Estimates, from a fitted model

# ML-estimated bandgap [electron-volts]; ML-estimated linear thermal expansion coefficient [10⁻⁶/K]; ML-estimated incompressibility [GPa]; ML-estimated highest optical phonon frequency [cm-1]
Al2GaSi0.0003N3 is 4.9 3.9 204 780
BiI0.9Cl2.1 is 2.5 27 16.0 260
Hg0.99Pb0.01CrO4 is 2.3 13 53 930
Cd4Sb2F3 is 1.1 20 54 260
Ca2YLuS5 is 2.9 11 62 350
Rb2V2WO9 is 2.4 16 47.1 1000
C0.15Si0.85 is 0.9 3.3 117 700
monoclinic K4SrO3 (P21) is 3.3 25 37.1 320